| compound | symmetry | functional | remark | result |
|---|---|---|---|---|
| cesium cobalt trichloride (CsCoCl₃) | P6₃/mmc | ML-r2SCAN+U+rVV10 and HSE06 | - | electronic permittivity 3.00 |
| Ca5CrTe2RuO7 | P-6 | ML-r2SCAN+U | without LO-TO splitting | top optical phonon 649 cm-1 |